Surrogate-model predictions

According to estimated HSE06, a F interstitial neighboring a substitutional Pd atom in diamond cubic Si in Fd-3m has a complex binding energy (Pd_Si′ + F_i^• ⇌ (Pd_Si–F_i)^×, energy released on pairing) of 1.05 eV.
According to estimated HSE06, a Cu interstitial neighboring a Mn atom occupying a Ga lattice site in wurtzite GaN has a complex binding energy (Mn_Ga^× + Cu_i^• ⇌ (Mn_Ga–Cu_i)^•, energy released on pairing) of 0.84 eV.
According to ML-estimated HSE06, a Ba atom occupying an Al lattice site neighboring a B atom occupying an Al lattice site in θ-Al2O3 has a complex binding energy (Fermi level at the valence band maximum, energy released on pairing) of 0.79 eV.
At the ML-estimated HSE06 level, an O atom occupying a P lattice site neighboring an In atom occupying a Ga lattice site in zinc blende GaP shows a complex binding energy (In_Ga^× + O_P′ ⇌ (In_Ga–O_P)′, energy released on pairing) of 0.63 eV.
According to surrogate HSE06, interstitial H next to interstitial Ni in β-Ga2O3 in C2/m has a complex binding energy (neutral defects, energy released on pairing) of 0.26 eV.
At the surrogate HSE06 level, a Co interstitial neighboring a substitutional As atom in diamond-cubic Ge in Fd-3m shows a complex binding energy (As_Ge^• + Co_i^• + 2 e⁻ ⇌ (As_Ge–Co_i)^×, energy released on pairing) of -0.08 eV.
At the surrogate HSE06 level, K on Ga's site next to N on As's site in zinc-blende GaAs in F-43m shows a complex binding energy (Fermi level in the middle of the gap, energy released on pairing) of 1.09 eV.
According to ML-predicted HSE06, Re on W's site next to Re on W's site in 2H-WSe2 in P63/mmc has a complex binding energy (neutral defects, energy released on pairing) of 0.47 eV.